These calculated values have been blurred a little, so none is exact

monoclinic HfO2 (P21/c), Mg on Hf's site next to Ti on Hf's site by approximate HSE06 (remark: Mg_Hf–Ti_Hf(-4) may not be converged) -> (-4/-3) transition level above the valence band 5.43 eV
Al1 N1, (Be_Al–C_N) defect complex by approximate HSE06 -> (-1/0) acceptor level above the valence band 1.8 eV
In1 P1, (Be_In–O_P) defect complex by approximate HSE06 -> (0/+2) transition level above the valence band 0.1 eV
zinc-blende BAs (F-43m), H_i diffusion, q = -1 by approximate r2SCAN -> 3D migration barrier 1.2 eV